Q: What does ML-r2SCAN+rVV10 give for ruthenium diselenide in Fdd2?
A: The hole mass (along c) is 1.2 m_e.

Task: estimate the ML-DFT (r2SCAN) result for Na4ZrSe4 in Pnma.
Answer: hole mass (along c) 2.9 m_e

Task: estimate the ML-DFT (r2SCAN) result for barylite-1O (BaBe2Si2O7).
Answer: hole mass (along c) 5 m_e

Q: What does ML-r2SCAN+rVV10 give for Hf2Sb2S7 in Imm2?
A: The hole mass (along c) is 5 m_e.

Task: estimate the ML-DFT (r2SCAN) result for Rb2SeOF4 in Cmcm.
Answer: hole mass (along c) 18 m_e

Task: estimate the ML-DFT (r2SCAN) result for Y3NbO7 in C222_1.
Answer: hole mass (along c) 2.7 m_e

Task: estimate the ML-r2SCAN+rVV10 result for AgGaGeSe4 in I-4.
Answer: hole mass (along c) 1.1 m_e

Task: estimate the ML-DFT (r2SCAN) result for Sr2PaPuO8 in Cmmm.
Answer: hole mass (along c) 2.2 m_e

Task: estimate the ML-r2SCAN+rVV10 result for Cs9MgAs8Cl7 in P-42m.
Answer: hole mass (along c) 7 m_e

Task: estimate the ML-r2SCAN+rVV10 result for Ti3TeS8 in R-3.
Answer: hole mass (along c) 1.3 m_e

Task: estimate the ML-r2SCAN+rVV10 result for KNaGa2Cl8 in R-3.
Answer: hole mass (along c) 12 m_e

Q: What does ML-DFT (r2SCAN) give for Cd5(AsO4)3Br in P6_3/m?
A: The hole mass (along c) is 1.9 m_e.

Q: What does ML-DFT (r2SCAN) give for strontium magnesium disilicate in P-42_1m?
A: The hole mass (along c) is 5 m_e.

Task: estimate the ML-DFT (r2SCAN) result for GdBiO3 in R3c.
Answer: hole mass (along c) 6 m_e

Q: What does ML-DFT (r2SCAN) give for KNbLa2O6 in Pmn2_1?
A: The hole mass (along c) is 8 m_e.

Task: estimate the ML-r2SCAN+U result for Li2MnF4 in Imma.
Answer: hole mass (along c) 10 m_e

Task: estimate the ML-DFT (r2SCAN) result for GeOF2 in P4/mmm.
Answer: hole mass (along c) 1.7 m_e

Task: estimate the ML-DFT (r2SCAN) result for Cs3Li3LaGdO8 in Pm.
Answer: hole mass (along c) 5 m_e

Task: estimate the ML-r2SCAN+rVV10 result for K3Na3CdBr8 in R-3m.
Answer: hole mass (along c) 8 m_e

Task: estimate the ML-r2SCAN+U result for Li2TlMnCl8 in P-1.
Answer: hole mass (along c) 3 m_e

Task: estimate the ML-DFT (r2SCAN) result for Rb3ScGe2O7 in Pnma.
Answer: hole mass (along c) 9 m_e

Q: What does ML-DFT (r2SCAN) give for Mg4ZnS5 in I-4?
A: The hole mass (along c) is 1.6 m_e.

Q: What does ML-DFT (r2SCAN) give for Tl3NiAlSe7 in P63?
A: The hole mass (along c) is 2.1 m_e.

Task: estimate the ML-r2SCAN+rVV10 result for Rb3VS4 in Pnma.
Answer: hole mass (along c) 8 m_e